All results below come from a machine-learned surrogate that estimates what the named method would give; none is a calculation or measurement. Some random noise has been added.

For reference, the ML-HSE06 complex binding energy (sum of the two neutral formation energies minus that of the neutral pair) for a complex of the Li_Mg substitutional defect and B substituting for Mg at nearest-neighbour separation in rock-salt MgO is 5.5 eV.
Question: For the first-neighbour pair formed by H on the S sublattice and one Sc atom in place of a host Mo atom in bulk 2H-MoS2 (remark: all defects neutral), what is the defect-pair binding energy in ML-HSE06? Answer: 1.01 eV.
Result for W on the Al sublattice next to Mn on the Al sublattice in AlN (P63mc), ML-HSE06 level, pair binding energy (energy of the isolated neutral defects minus that of the neutral pair): 0.93 eV.
Evaluating the pair dissociation energy (energy needed to split the neutral pair into isolated neutral defects) for an extra W atom on the monolayer as a nearest neighbour of a single Bi atom replacing S in monolayer MoS2 with ML-HSE06 gives about 0.3 eV.
Our ML-HSE06 estimate of the pair binding strength (energy by which the neutral pair lies below its separate neutral constituents) for a defect pair in CaF2 with substitutional Nb on the Ca site next to an extra Ru atom between lattice sites is 2.28 eV.
If ML-HSE06 is used for substitutional H on the O site and substitutional Mo on the Hf site side by side in monoclinic HfO2, the resulting neutral-pair binding energy (positive when the pair is more stable than its separate neutral parts) is -0.3 eV.
Property: defect-pair binding energy; system: the nearest-neighbour pair of one Hf atom in an interstitial position and one C atom in an interstitial position in In2O3 (remark: all defects neutral); ML-HSE06 value: 0.5 eV.
For the association energy (energy released on pairing, with all species neutral) of a single S interstitial and vanadium occupying one La site in adjacent positions in the LaAlO3 lattice, ML-HSE06 yields 6.7 eV.
As for a single Sc atom replacing B and Ni occupying one B site on neighbouring sites in zinc-blende BAs (remark: all defects neutral), the binding energy with ML-HSE06 comes out at about 0.8 eV.
